Every entry in this file is a machine-learned estimate of what the listed functional would return, not a calculated or measured result. Some random noise has been added.

Question: For the Na(110)-on-N-ended TaN(0001) (tungsten carbide structure) interface carrying 1.2e15 atoms/cm² of B (remark: this method has passed no lab check, and failed one on pairs that react), what is the relaxed separation work in ML-estimated r2SCAN+rVV10? Answer: 1.6 J m-2.
If ML-estimated r2SCAN meta-GGA is used for Mg on a host lattice site located at the Si(001)/PtZn (relaxed from COD 1522602) boundary (remark: an idealized interface), the resulting segregation energy is about -3.32 eV.
With ML-estimated HSE06 hybrid DFT, the overall cluster binding energy (all species neutral, positive when more stable than the fully separated parts) for the Si4V complex in diamond-cubic Ge (No. 227) is 0.17 eV.
The ML-estimated HSE06 hybrid DFT prediction for the pairing energy for neutral pair from neutral constituents (isolated defects minus complex) of P on O's site next to interstitial Cr in monoclinic ZrO2 (P21/c) is about 3.0 eV.
ML-estimated r2SCAN meta-GGA puts the interface segregation energy (referenced to the dopant inside the semiconductor, negative if the best interface site attracts it) for an interface between TiGa$_3$ (relaxed from COD 1533859) and Si(001) containing a single Mg atom replacing Si (remark: an idealized interface) at -2.67 eV.
The predicted segregation energy for Co at an interstitial site located at the Si(001)/Sn (white tin) boundary (remark: an idealized interface), using ML-estimated r2SCAN meta-GGA, is -1.4 eV.
Applied to an interface between Er$_3$Si$_5$ and Ge(001) containing an extra F atom between lattice sites (remark: an idealized interface), ML-estimated r2SCAN meta-GGA gives the segregation energy (final minus initial energy as the dopant leaves the semiconductor interior for the best interface site) as -3.8 eV.
As for the CuZn(110)-on-La$_2$O$_3$(0001) (A-type sesquioxide type) interface carrying 11.8 Mn atoms per square nanometre (remark: not checked against measurements), the work of separation (relaxed separated slabs minus the joined interface, per unit area, with the impurity on its preferred side) with ML-estimated r2SCAN meta-GGA comes out at 1.71 J m-2.
Our ML-estimated HSE06 hybrid DFT estimate of the binding energy of the complex (neutral defects, positive = bound) for a complex of F substituting for Ge and Ba substituting for Ge in zinc-blende Si₀.₅Ge₀.₅ (ordered mixed crystal) is 3.17 eV.
The entry for the interface between Ru(0001) and SrF$_2$(110) (fluorite type) containing P at 2.1 atoms per nm² (remark: not checked against measurements) records the ML-estimated r2SCAN meta-GGA relaxed work of separation (cost per unit area of detaching the film, with the impurity on the more favourable face) as 0.3 J m-2.
The ML-estimated r2SCAN meta-GGA prediction for the segregation energy per atom (most stable interface position minus a position inside the semiconductor) of interstitial Ru where NbB meets Si(111) (remark: an idealized interface) is -2.4 eV.
For Ru_Si-Ta_Si in silicon, the ML-estimated HSE06 hybrid DFT binding energy (positive if they attract) (between neutral defects) is 2.0 eV.
